# Approximate values from a learned model (not simulated directly)

Q: What does ML-r²SCAN give for the Pd2OsMo2(100) surface (Pnnm, No. 58)?
A: The work function is 4.82 eV.